Values estimated by a neural network for known or invented materials (not simulated directly):

When Mo4Cr4Fe4Si23 in C2/c, monoclinic is calculated with ML-r²SCAN, the Young's modulus is 393 GPa.
We ran ML-r2SCAN+rVV10 on Cs2MnZrBi2 in P-1, triclinic and found that its electron mass (along c) is 0.79 m_e.